Neural-network predictions for possibly hypothetical materials (not simulated directly).

| crystal | symmetry | case | method | remark | result |
|---|---|---|---|---|---|
| PbH2O | P4/nmm | - | ML-DFT (r2SCAN) | - | electron effective mass 0.36 m_e |
| Ga2ZnTe4 | I-4 | tellurium-on-zinc antisite | ML-r2SCAN+rVV10 with HSE06 band edges | further charges may be stable | transition level above valence band (+1/0) 0.47 eV |
| CdCaI4 | C2/m | - | ML-DFT (r2SCAN) | - | electronic permittivity by r2SCAN 4.11 |
| PtGeTe | P213 | - | ML-DFT (r2SCAN) | - | mean lattice thermal conductivity with one isotope of each element at 300 K by the Boltzmann equation in r2SCAN 15.4 W/(m K) |